Machine-learning estimates for known or invented materials:

Crystal & Symmetry & Case & Theory & Remark & Transition level above valence band (+1/0) [eV] \\
\hline
ordered In₀.₅Al₀.₅N & I-42d & H interstitial defect (Hᵢ) & ML-r2SCAN with HSE06 band edges & further charges may be stable & 2.55 \\
GaCu₂BS₄ & I-4 & Mg replacing Cu (MgCu) & ML-HSE06 & further charges may be stable & 2.72 \\
In₂HgCu₂S₅ & Cm & Gd replacing Hg (GdHg) & ML-r2SCAN with HSE06 band edges & further charges may be stable; 4f levels left out & 0.71 \\
ordered Cu₃Ta₀.₅Nb₀.₅Se₄ & F-43m & W replacing Nb (WNb) & ML-r2SCAN with HSE06 band edges & further charges may be stable & 1.53 \\
LaAlGa3N5 & Cm & Al vacancy & ML-HSE06 & further charges may be stable & 1.14 \\
SrSb2B2O7 & Pna21 & W on Sb's site & ML-r2SCAN with HSE06 band edges & further charges may be stable & 2.74 \\
ScCsS₂ & I-42d & Cs antisite on the S site (CsS) & ML-r2SCAN+rVV10 with HSE06 band edges & further charges may be stable & 3.03 \\
Rh₂CaS₄ & Cccm & Rh antisite on the S site (RhS) & ML-r2SCAN with HSE06 band edges & further charges may be stable & 0.64 \\